# Learned estimates of DFT results for materials that may not exist (not simulated directly)

| crystal | theory | remark | average CN |
|---|---|---|---|
| melt-quenched amorphous Ge32S19Se49 | ML-r2SCAN+rVV10 | a learned potential made the glass | 3 |
| amorphous Ta15Ga7Se78 | ML-r2SCAN+rVV10 | a learned potential made the glass | 3 |
| melt-quenched amorphous Al59Sb37Te4 | ML-r2SCAN+rVV10 | a learned potential made the glass | 5 |
| amorphous Sn62Si8Se11Te19 | ML-r2SCAN+rVV10 | a learned potential made the glass | 3 |
| amorphous Sb28Sn72 | ML-r2SCAN+rVV10 | a learned potential made the glass | 4 |
| melt-quenched amorphous Si0.59C0.41 (2.252 g/cm3) | ML-r2SCAN+rVV10 | a learned potential made the glass; the potential biases the coordination | 4 |
| melt-quenched amorphous Ge49Sb22Se29 | ML-r2SCAN+rVV10 | a learned potential made the glass | 3 |
| melt-quenched amorphous Ge31Sb27Te42 | ML-r2SCAN+rVV10 | a learned potential made the glass | 3 |
| a-C9Ca73Ti7Y11 (1.938 g/cm3) | ML-r2SCAN+rVV10 | a learned potential made the glass; the potential biases the coordination | 10 |
| a-Fe75Ge13Si12 | ML-r2SCAN | a learned potential made the glass | 12 |
| amorphous As23S77 | ML-r2SCAN+rVV10 | a learned potential made the glass | 2 |
| a-B16W84 | ML-r2SCAN | a learned potential made the glass | 12 |
| amorphous Fe52Hf23Zr21Ta4 | ML-r2SCAN | a learned potential made the glass | 12 |
| amorphous Co90B6Fe4 | ML-r2SCAN | a learned potential made the glass | 12 |
| amorphous Nb75Si13Co12 | ML-r2SCAN | a learned potential made the glass | 13 |
| amorphous B55H45 at 2.146 g/cm³ | ML-r2SCAN+rVV10 | a learned potential made the glass; the potential biases the coordination | 6 |
| a-Nb22Si17Ti61 | ML-r2SCAN | a learned potential made the glass | 12 |
| melt-quenched amorphous Si–N–H (60 at.% Si, 14 at.% N and 26 at.% H, 2.078 g/cm3) | ML-r2SCAN+rVV10 | a learned potential made the glass; the potential biases the coordination | 4 |
| amorphous Ge33Sb12S55 | ML-r2SCAN+rVV10 | a learned potential made the glass | 3 |
| a-B10Fe74P16 | ML-r2SCAN | a learned potential made the glass | 12 |
| melt-quenched amorphous S37Sb49Se14 | ML-r2SCAN+rVV10 | a learned potential made the glass | 3 |
| melt-quenched amorphous Nb43Se57 | ML-r2SCAN+rVV10 | a learned potential made the glass | 6 |
| melt-quenched amorphous Ge15S52Sb20Sn13 | ML-r2SCAN+rVV10 | a learned potential made the glass | 3 |
| a-Fe92Sb8 | ML-r2SCAN+rVV10 | a learned potential made the glass | 12 |